Throughout this document, values are a machine-learned model's estimates of what the named functional would produce, not calculations or measurements. Some random noise has been added.

The predicted binding energy (positive if they attract) (between neutral defects) for Fe on Sn's site next to N on O's site in alpha-SnO (P4/nmm), using estimated HSE06 hybrid DFT, is about 0.7 eV.
The estimated HSE06 hybrid DFT prediction for the Eb for neutral pair from neutral constituents (energy cost of separating the pair) of a defect pair of substitutional boron and substitutional ruthenium (B(Ge)–Ru(Ge)) in Ge is about 0.2 eV.
Estimated HSE06 hybrid DFT puts the association energy (neutral pair from neutral constituents, positive if bound) for the Na–Ge complex (Na_{i}–Ge_{W}) in 2H-WSe2 at 1.17 eV.
Estimated pair binding energy for neutral pair from neutral constituents (energy released on pairing) for F on O's site next to Zr on Al's site in theta-Al2O3 (C2/m) (estimated HSE06 hybrid DFT): 0.3 eV.
